Estimates, from a fitted model

For each compound: ML-estimated ion-clamped dielectric constant; ML-estimated thermal conductivity [W/(m K)]; ML-estimated mean atomic volume [Å³]; ML-estimated band gap [electron volts]; ML-estimated ΔH_f [eV atom⁻¹]
Ba8Pb8O23 is 7.0 2.58 15.5 1.4 -1.94
ScSbO4 is 4.01 28.2 11.5 4.3 -2.65
NaNbCO5 is 3.58 1.96 12.4 3.7 -2.25
Ba3MgPt0.9Ga0.1O6 is 4.17 1.78 15.3 2.7 -2.51
AgKHgSnS4 is 5.5 0.495 26 1.9 -0.58
LiRh2I7 is 6.7 0.77 32 1.0 -0.51
CeCoO3 (Pnma, No. 62) is 6.1 4.61 11.8 1.9 -2.70
SbP is 23.7 9.2 24 0.8 -0.04
MgGeP2 is 8.2 21.5 22 2.1 -0.41
Ba2Li3H7 is 4.13 3.24 12.8 3.9 -0.56
LaZn3Sb3 is 18.4 1.94 26 0.07 -0.49
DyMn7O12 is 6.5 4.23 10.2 1.2 -2.27
NaLi6Cr4S14 is 6.3 1.68 18.5 1.4 -1.00
Se2Br is 6.9 1.27 30 1.9 -0.13
KP3 (I4/mcm, No. 140) is 5.7 2.57 26 2.1 -0.31
Al2GeO5 is 2.90 8.5 10.7 7.1 -2.93